Neural-network predictions for materials that may not exist (not first-principles results)

crystal & symmetry & functional & remark & estimated band gap [eV] \\
\hline
HgZn2SeS2 & Cmc2_1, No. 36 & ML-HSE06+D3 & - & 2.04 \\
La2NdScSe6 & P2_1/c, No. 14 & ML-HSE06 & 4f levels left out & 2.25 \\
LiMgZn2GaO5 & P2_1, No. 4 & ML-HSE06 & - & 3.87 \\
K2Pb2Si2O7 & C2 & ML-HSE06 & - & 4.21 \\
KScF4 & C2/m & ML-HSE06 & - & 8.61 \\
AgZn2F6 & P4_2/mnm, No. 136 & ML-HSE06 & - & 2.44 \\
C12Br13BF2O4 & I-4, No. 82 & ML-HSE06 & - & 4.31 \\
NaPbVO4 & Pnma, No. 62 & ML-HSE06 & - & 4.36 \\